ML-r²SCAN+rVV10 with HSE06 band edges predicts that zinc(0001)/indium oxide (0001) (corundum type) has an electron barrier of -0.38 eV.
an ML model of a learned potential predicts that amorphous Te-As-Ge-Ta (34 at.% As, 21 at.% Ge and 10 at.% Ta, balance Te) has a density of 5.28 g/cm³.